Estimates, from a fitted model

Columns: ML-estimated lattice constant a [ångströms]; ML-estimated ΔH_f [eV/atom]; ML-estimated Debye θ [K]; ML-estimated volume per atom [Å³]; ML-estimated linear thermal expansion coefficient [10⁻⁶ K⁻¹]
Lu0.6Dy0.4VO4 (I41/amd) | 7.16, -3.15, 407, 13.1, 4.6
rhombohedral Fe$_3$H$_6$PbCl$_2$O$_{14}$ (No. 166) | 7.27, -0.96, 336, 10.9, 17.9
cubic Sn$_3$La$_4$ (No. 220) | 9.16, -0.86, 207, 33, 12.7
CsBr0.92N0.08O3 (R3m) | 7.54, -0.78, 182, 20, 52.7
cubic Ba$_6$S$_{27}$Zn$_{25}$ (No. 221) | 6.47, -1.25, 308, 21, 14.3
RbSrP3S9 (P-6c2) | 9.75, -0.83, 220, 25, 17.9
cubic Cr$_{1.99}$Fe$_{1.01}$Ga (No. 223) | 4.929, -0.13, 452, 12.5, 14.2
rhombohedral Bi$_3$Cu$_4$I$_{13}$O$_{36}$ (No. 161) | 11.64, -0.56, 227, 15.8, 18.4
tetragonal Al$_3$Zr$_{0.9}$Sc$_{0.1}$ (No. 139) | 4.040, -0.52, 560, 17.4, 13.4
SnBr3 (R-3) | 7.89, -0.81, 111, 35, 31.6
cubic Zn$_2$CaNaCl$_7$ (No. 227) | 11.10, -1.91, 215, 25, 23.8
cubic Co$_2$CaSn$_{0.4}$N$_{0.6}$ (No. 225) | 6.238, -0.43, 351, 14.9, 12.6
hexagonal In$_3$Y$_5$ (No. 193) | 8.94, -0.54, 221, 29, 13.9
hexagonal LaTb$_2$As$_2$ (No. 194) | 4.591, -1.42, 238, 26, 11.1
cubic Cs$_2$SnI$_{5.67}$Cl$_{0.33}$ (No. 225) | 11.57, -1.11, 99.6, 44, 39.9
Mn3CoSi0.02Ge0.98 (P213) | 6.305, -0.18, 450, 12.8, 13.7
Cu12Sb3.97P0.03S13 (I-43m) | 10.53, -0.32, 197, 19.0, 13.6
cubic Ni$_3$Ca$_7$SbO$_{13}$ (No. 219) | 8.35, -2.57, 492, 12.3, 12.2
rhombohedral TlPrS$_2$ (No. 166) | 4.156, -1.65, 202, 28, 15.3
cubic Fe$_{0.6}$Cr$_{0.4}$ (No. 225) | 5.308, 0.05, 484, 11.8, 12.7
Pd4GeGa8 (I41/acd) | 8.93, -0.48, 277, 16.0, 15.5
tetragonal CuAlScBaSe$_5$ (No. 99) | 8.12, -1.48, 236, 25, 12.9
cubic Rh$_2$Cs$_3$Na$_3$F$_{12}$ (No. 230) | 9.75, -2.62, 278, 16.4, 27.9
trigonal Ag$_3$CeSb$_2$ (No. 164) | 4.654, -0.47, 183, 23, 18.8
hexagonal Y$_{10}$Ge$_3$B$_7$ (No. 193) | 5.298, -0.70, 417, 18.9, 9.6
Yb2Au5F21 (P41212) | 7.83, -1.97, 179, 15.0, 18.8
rhombohedral KZnN$_3$O$_6$ (No. 146) | 7.88, -0.76, 292, 13.3, 26.9
cubic FeNaK$_2$Cl$_6$ (No. 225) | 10.12, -1.79, 230, 25, 28.4
Ni0.15Cu0.85Co2S4 (Fd-3m) | 9.68, -0.51, 367, 15.1, 10.4
rhombohedral La$_{0.61}$Gd$_{0.39}$ (No. 166) | 4.199, -0.07, 150, 35, 9.2
CeCdPb (P63/mmc) | 4.768, -0.51, 184, 28, 16.8
tetragonal Bi$_4$Co$_6$Cd (No. 128) | 6.88, 0.12, 224, 17.4, 15.3